# Estimates from a network trained on simulations for known or invented materials

Calculations on Co2 Cu1 Y5 (space group No. 55) with ML-DFT-r2SCAN yield an unscreened plasma frequency of 1.66 eV.
With ML-HSE06+SOC, we obtain for the interface of GaAs$_{0.625}$Sb$_{0.375}$ with AlAs, (110) orientation, at the in-plane lattice constant of InP (remark: this method failed a lab check) a band offset CBM(AlAs) − CBM(GaAs$_{0.625}$Sb$_{0.375}$) of 0.38 eV.
With ML-DFT-HSE06, we obtain for a Br$_\text{O}$ center in Ca1 Ge1 Hf1 O5 (space group No. 2) (remark: further charges may be stable) a transition level ε(+1/0) measured from the VBM of 4.49 eV.
With ML-r2SCAN+D3, we obtain for melt-quenched amorphous Sb$_{35}$S$_{65}$ (remark: a learned potential made the glass) a formation energy per atom of -0.19 eV atom⁻¹.
Calculations on Cr2 Zr1 (space group No. 194) with ML-DFT-r2SCAN yield a ρ(300 K) of 55 uOhm cm.
With ML-DFT-HSE06, we obtain for the (001) surface plane of Ge1 Li2 S4 Zn1 (space group No. 121) (from the bulk band edges) an ionization potential of 5.54 eV.
With ML-DFT-HSE06, we obtain for Cu1 F8 Na1 Tl1 (space group No. 82) a predicted band gap of 2.70 eV.
Calculations on C2 Nb4 Si1 Zn1 (space group No. 187) with ML-DFT-r2SCAN yield a heat of formation of -0.51 eV atom⁻¹.